Estimates, from a fitted model

# ML-estimated elastic stiffness constant C12 [GPa]; ML-estimated volume per atom [Å³]
V0.07P0.93 24.3 19.20
Pt0.67Rh0.33 219 14.58
KLiSeO4 22.8 15.48
Mn0.67Pt0.33 101 14.51
TbAlGaCo4Pt3 135 14.67
Sr3Pr2 13.3 46.7
ZrCr2O8 46.1 14.56
CsCa0.1Cd0.9F3 37.0 17.92
niobium triiodide 11.2 32.9
F2 3.57 15.15
K4AlZnAs3 14.4 28.9
ScSI 17.7 29.0